Calculated results with some random noise added

- orthorhombic HfO₂ (hafnium oxide) (space group Pca2₁), complex of interstitial H and an O self-interstitial (Hᵢ–Oᵢ): approximate HSE06 pairing energy for (Hᵢ–Oᵢ) (q = +1) formed from Hᵢ (q = +1) + Oᵢ (q = 0) (energy cost of separating the pair) 0.13 eV
- baddeleyite (zirconia), complex of substitutional Hf on the Zr site and substitutional Si on the Zr site (Hf(Zr)–Si(Zr)): approximate HSE06 pairing energy for (Hf(Zr)–Si(Zr)) (q = -1) formed from Hf(Zr) (q = 0) + Si(Zr) (q = -1) (energy cost of separating the pair) -0.01 eV